Surrogate-model predictions

## B2 NdZn(111)/cubic TbHg(111) interface
ML-r²SCAN+rVV10 results
work of separation: 2.96 J/m²